Output of a DFT surrogate for real and hypothetical materials

ML-DFT (r2SCAN) run on monoclinic strontium silver fluoride (SrAg2F4) in C2/m, No. 12 finished: static ε_r = 8.8
ML-r²SCAN with HSE06 band edges run on tetragonal holmium orthoarsenate (HoAsO4) in I41/amd, No. 141, Se incorporated on the O sublattice (Se_O), in the growth that favours it most (remark: further charges may be stable) finished: formation energy with the Fermi level at midgap = 2.97 eV
ML-r²SCAN with HSE06 band edges run on monoclinic copper silver phosphide (Cu3AgP8) in Pc, No. 7, P vacancy (V_P), in the growth that favours it most (remark: further charges may be stable) finished: formation energy with the Fermi level at midgap = 1.80 eV
ML-DFT (r2SCAN) run on orthorhombic AsH4SrCl3 in Pmc21, No. 26, (010) face finished: surface energy = 0.14 J/m^2
ML-DFT (r2SCAN) run on tetragonal barium thorium phosphide (BaThP2) in I41/amd, No. 141 finished: high-frequency dielectric constant ε_∞ (r2SCAN) = 11.9
ML-hybrid DFT (HSE06) run on BaSr3AsPO in Cmcm finished: estimated energy gap = 1.50 eV
ML-DFT (r2SCAN) run on NiSb2/H-terminated diamond(111) finished: specific interfacial energy = -0.35 J/m^2
ML-hybrid DFT (HSE06) run on monoclinic C13H13NO3 in P21/m, No. 11 finished: estimated energy gap = 3.60 eV
ML-PBEsol+U run on Ag3W3C2Se12O4 in P21/c finished: static ε_r = 8.6
ML-r²SCAN+rVV10 run on rhombohedral strontium gallium phosphide (SrGa2P2) in R-3m, No. 166, (10-14) face finished: E_vac − E_VBM = 3.13 eV
ML-DFT (r2SCAN) run on tetragonal gallium copper oxide (Ga2CuO4) in P4/ncc, No. 130, at 300 K finished: isotope-pure lattice thermal conductivity (LTC) = 16.8 W/m-K
ML-r²SCAN+rVV10 run on Hf32.8Ba5.7Al2O29.7N29.7 glass (remark: a learned potential made the glass) finished: ρ = 8.86 g/cm^3
ML-DFT (r2SCAN) run on fcc aluminum, dilute Ru solute finished: solution energy E_sol (elemental solute reference) = -1.84 eV
ML-r²SCAN+rVV10 run on SrMg2As2(10-11) (P-3m1) grown on CuGaS2(101) (I-42d) (remark: this method failed a lab check) finished: ideal work of separation = 0.67 J/m^2
ML-r²SCAN with HSE06 band edges run on Nb2AlC/AlN(0001) (remark: this method failed a lab check) finished: electron barrier height = 2.20 eV
ML-DFT (r2SCAN) run on hexagonal intermetallic PdBa in P63/mmc, No. 194, (10-11) face finished: WF = 2.36 eV
ML-r²SCAN+rVV10 run on monoclinic C4H5SrO2 in C2/c, No. 15, (20-1) face, from the bulk band edges finished: E_vac − E_VBM = 6.06 eV
ML-DFT (r2SCAN) run on tetragonal intermetallic Nb2CuPd12W in I-4, No. 82 finished: plasma frequency ω_p = 2.75 eV
ML-DFT (r2SCAN) run on LuCuSe2 in Pnma, (001) surface finished: E_vac − E_VBM = 5.45 eV
ML-DFT (r2SCAN) run on triclinic strontium lanthanum scandium oxide (Sr2LaScO5) in P1, No. 1 finished: m_e* = 1.08 mₑ
ML-DFT-PBEsol run on tetragonal hafnium telluride (Hf7Te8) in P4/mmm, No. 123 finished: ΔE_f = -0.65 eV/atom
ML-DFT (r2SCAN) run on a-SiO2/a-HfO2 (oxide layer: 50% Sc + 50% Sm) (remark: a learned potential made the glass; this method failed a lab check; the HfO2 is largely crystalline) finished: shift in threshold voltage = -0.325 V
ML-HSE06 with spin–orbit coupling run on AlxGa1−xSb (x = 0.125)/InxAl1−xAs (x = 0.5625) heterostructure, (110) orientation, at the in-plane lattice constant of InAs (remark: this method failed a lab check) finished: conduction-band offset (In0.5625Al0.4375As minus Al0.125Ga0.875Sb) = -0.66 eV
ML-r²SCAN+U run on LaTi(PO4)2 in C2 (remark: without LO-TO splitting) finished: ω_max(Γ) = 1131 1/cm
ML-r²SCAN with HSE06 band edges run on CrB/InAs(110) (remark: this method failed a lab check) finished: electron barrier height = -0.61 eV
ML-hybrid DFT (HSE06) run on tetragonal zinc diarsenide (ZnAs2) in P43212, No. 96, Se incorporated on the As sublattice (Se_As) (remark: further charges may be stable) finished: (+/0) CTL above the VBM = 1.30 eV
ML-hybrid DFT (HSE06) run on monoclinic calcium molybdenum oxide (Ca3MoO6) in P21/c, No. 14 finished: estimated energy gap = 3.80 eV
ML-PBE0 run on tetragonal silver indium magnesium fluoride (Ag7InMg8F32) in I422, No. 97 finished: estimated energy gap = 2.50 eV
ML-r²SCAN+rVV10 run on Bi3Se4(0001) (R-3m) grown on HfS2(0001) (P-3m1) (remark: this method failed a lab check) finished: ideal work of separation = 0.26 J/m^2
ML-hybrid DFT (HSE06) run on triclinic K8FeSb7S16 in P-1, No. 2 finished: estimated energy gap = 1.99 eV
an ML model of a dielectric-dependent hybrid with spin–orbit coupling run on NaTaO3/KTaxSb1−xO3 (x = 0.5) heterostructure, (001) orientation, at the in-plane lattice constant of NdScO3 (remark: this method failed a lab check) finished: conduction-band offset (KTa0.5Sb0.5O3 minus NaTaO3) = 0.44 eV
ML-DFT (r2SCAN) run on amorphous Sr39Al27Si20Sc14 oxide (remark: a learned potential made the glass) finished: E_form = -3.26 eV/atom